Surrogate-model predictions.

With ML-r²SCAN, we obtain for largely disordered Al3Ir on amorphous ZrO2 with 4.5 O/nm² between them (remark: a learned potential made the glass) an unrelaxed W_ad of 3.64 J m⁻².
Calculations on crystalline Hf3TaC4 on amorphous HfO2 with ML-r²SCAN (remark: a learned potential made the glass) yield an unrelaxed W_ad of 1.99 J m⁻².
Calculations on a Cr3Mo/SiO2 stack with ML-r²SCAN (remark: a learned potential made the glass) yield an unrelaxed W_ad of 1.80 J m⁻².
With ML-r²SCAN, we obtain for BiMg on amorphous Al2O3 (remark: a learned potential made the glass) an unrelaxed W_ad of 1.32 J m⁻².
With ML-r²SCAN, we obtain for a crystalline NiW/Al2O3 stack, with 4.5 interfacial O atoms per nm² (remark: a learned potential made the glass) an unrelaxed W_ad of 2.13 J m⁻².
With ML-r²SCAN, we obtain for a largely disordered PbZn/HfO2 stack (remark: a learned potential made the glass) an unrelaxed W_ad of 0.49 J m⁻².
Calculations on a largely disordered PbW/ZrO2 stack, with 7 interfacial O atoms per nm² with ML-r²SCAN (remark: a learned potential made the glass) yield an unrelaxed W_ad of 2.16 J m⁻².
With ML-r²SCAN, we obtain for crystalline Sc3ZrC4 on amorphous Al2O3 with 2 O/nm² between them (remark: a learned potential made the glass) an unrelaxed W_ad of 3.53 J m⁻².
With ML-r²SCAN, we obtain for a largely disordered NiHf/Al2O3 stack, with 7 interfacial O atoms per nm² (remark: a learned potential made the glass) an unrelaxed W_ad of 3.38 J m⁻².
Calculations on a crystalline Nb3ScN4/ZrO2 stack with ML-r²SCAN (remark: a learned potential made the glass) yield an unrelaxed W_ad of 2.13 J m⁻².
Calculations on a crystalline Re3Au/SiO2 stack with ML-r²SCAN (remark: a learned potential made the glass) yield an unrelaxed W_ad of 0.64 J m⁻².
With ML-r²SCAN, we obtain for a crystalline W3TaN4/Al2O3 stack (remark: a learned potential made the glass) an unrelaxed W_ad of 1.14 J m⁻².
With ML-r²SCAN, we obtain for an Os3Sc/Al2O3 stack, with 2 interfacial O atoms per nm² (remark: a learned potential made the glass) an unrelaxed W_ad of 3.00 J m⁻².
With ML-r²SCAN, we obtain for a Cu3La/Al2O3 stack (remark: a learned potential made the glass) an unrelaxed W_ad of 2.36 J m⁻².
Calculations on a Ti3Mg/HfO2 stack with ML-r²SCAN (remark: a learned potential made the glass) yield an unrelaxed W_ad of 3.10 J m⁻².
With ML-r²SCAN, we obtain for TcZr on amorphous HfO2 with 4.5 O/nm² between them (remark: a learned potential made the glass) an unrelaxed W_ad of 3.63 J m⁻².